Rough figures, taken from calculations and perturbed at random

| Crystal | Symmetry | Case | Functional | Remark | Result |
|---|---|---|---|---|---|
| cubic yttrium oxide | Ia-3 | V_O–Si_Y pair | approximate HSE06 | - | binding energy (neutral defects, positive if bound) 0.99 eV |
| bixbyite indium oxide | Ia-3 | H_i–F_i pair | approximate HSE06 | F_i can rearrange into a lower defect | binding energy (E_F = E_v + E_g/2, positive if bound) 0.64 eV |
| HfZrO4 | Pc | C on O's site next to Sr on Hf's site, an ordered alloy | approximate HSE06 | - | binding energy (C_O (q = -1) + Sr_Hf (q = -2) → (C_O–Sr_Hf) (q = -3), positive if bound) -0.62 eV |
| wurtzite GaN | P63mc | Mn on Ga's site next to Sn on Ga's site | approximate HSE06 | - | binding energy (neutral defects, positive if bound) 2.05 eV |
| 4H-silicon carbide | P6_3mc | Sc_Si–Be_Si pair | approximate HSE06 | Be_Si–Sc_Si can rearrange into a lower defect | binding energy (Be_Si (q = -1) + Sc_Si (q = -1) → (Be_Si–Sc_Si) (q = -2), positive if bound) -0.12 eV |
| α-Al2O3 | R-3c | Ga on Al's site next to La on Al's site | approximate HSE06 | - | binding energy (Ga_Al (q = 0) + La_Al (q = 0) → (Ga_Al–La_Al) (q = 0), positive if bound) 0.17 eV |
| wurtzite AlN | P63mc | Ca on Al's site next to Ca on Al's site | approximate HSE06 | - | binding energy (neutral defects, positive if bound) 0.15 eV |
| silicon | - | N_Si–Bi_Si pair | approximate HSE06 | - | binding energy (Bi_Si (q = +1) + N_Si (q = -1) → (Bi_Si–N_Si) (q = 0), positive if bound) 1.6 eV |
| monoclinic HfO2 | P21/c | Ca on Hf's site next to S on O's site | approximate HSE06 | the host may rearrange around Ca_Hf–S_O(+6); Ca_Hf–S_O(+6) may not be converged; the host may rearrange around Ca_Hf(0); the host may rearrange around S_O(+6); S_O(+6) may not be converged | binding energy (Ca_Hf (q = 0) + S_O (q = +6) → (Ca_Hf–S_O) (q = +6), positive if bound) 2.09 eV |
| monoclinic gallium oxide | - | N_O–Cl_O pair | approximate HSE06 | - | binding energy (neutral defects, positive if bound) 2.29 eV |
| tungstenite (tungsten disulfide) | P6_3/mmc | V_W–Ta_W pair | approximate HSE06 | Ta_W–v_W(-3) may not be converged | binding energy (Ta_W (q = -1) + V_W (q = -2) → (Ta_W–V_W) (q = -3), positive if bound) -0.78 eV |
| cubic boron nitride | F-43m | V_B–Mg_B pair | approximate HSE06 | Mg_B–v_B(0) can rearrange into a lower defect; Mg_B–v_B can rearrange into a lower defect | binding energy (neutral defects, positive if bound) 1.18 eV |
| gallium arsenide | - | V_As–C_As pair | approximate HSE06 | v_As can rearrange into a lower defect | binding energy (C_As (q = -1) + V_As (q = +1) → (C_As–V_As) (q = 0), positive if bound) 0.45 eV |
| monoclinic zirconia | - | N_O–Hf_Zr pair | approximate HSE06 | - | binding energy (neutral defects, positive if bound) -0.19 eV |
| cadmium telluride | - | H_i–V_Cd pair | approximate HSE06 | - | binding energy (V_Cd (q = 0) + H_i (q = +1) → (V_Cd–H_i) (q = +1), positive if bound) 0.91 eV |
| rutile germanium dioxide | P4_2/mnm | V_Ge–F_O pair | approximate HSE06 | the host may rearrange around F_O–v_Ge(0); F_O–v_Ge can rearrange into a lower defect; v_Ge(0) can rearrange into a lower defect; the host may rearrange around v_Ge(0); v_Ge can rearrange into a lower defect | binding energy (neutral defects, positive if bound) 3.47 eV |
| gallium phosphide | - | Zn_Ga–Mg_Ga pair | approximate HSE06 | - | binding energy (Mg_Ga (q = -1) + Zn_Ga (q = -1) → (Mg_Ga–Zn_Ga) (q = -2), positive if bound) -0.09 eV |
| InGaZnO4 | P2/m | Al on Zn's site next to a vacancy of In, an ordered alloy | approximate HSE06 | Al_Zn–v_In(+1) can rearrange into a lower defect; the host may rearrange around Al_Zn–v_In(+1); Al_Zn–v_In can rearrange into a lower defect; the host may rearrange around v_In(0) | binding energy (Al_Zn (q = +1) + V_In (q = 0) → (Al_Zn–V_In) (q = +1), positive if bound) 0.25 eV |
| magnesium oxide | - | H_i–Ga_Mg pair | approximate HSE06 | - | binding energy (Ga_Mg (q = +1) + H_i (q = +1) → (Ga_Mg–H_i) (q = +2), positive if bound) -0.02 eV |
| zinc oxide | - | Sn_Zn–N_O pair | approximate HSE06 | - | binding energy (neutral defects, positive if bound) 2.8 eV |
| 2H-MoS2 | P63/mmc | Ti on Mo's site next to a vacancy of Mo | approximate HSE06 | - | binding energy (neutral defects, positive if bound) 0.5 eV |
| alpha-quartz silica | P3_221 | O_i–C_Si pair | approximate HSE06 | - | binding energy (C_Si (q = 0) + O_i (q = 0) → (C_Si–O_i) (q = 0), positive if bound) 1.2 eV |
| CuAu-type In0.5Ga0.5As | - | Zn_Ga–S_As pair, an ordered alloy | approximate HSE06 | - | binding energy (n-type limit, E_F = E_c, positive if bound) 0.81 eV |
| germanium | - | N_Ge–Ga_Ge pair | approximate HSE06 | - | binding energy (Ga_Ge (q = -1) + N_Ge (q = -1) → (Ga_Ge–N_Ge) (q = -2), positive if bound) 0.15 eV |